Output of a DFT surrogate for materials that may not exist.

[ML-r²SCAN with HSE06 band edges] MgGeP2 in I-42d, Al on Ge's site (remark: further charges may be stable): (0/-1) defect level above the top of the valence band = 0.11 eV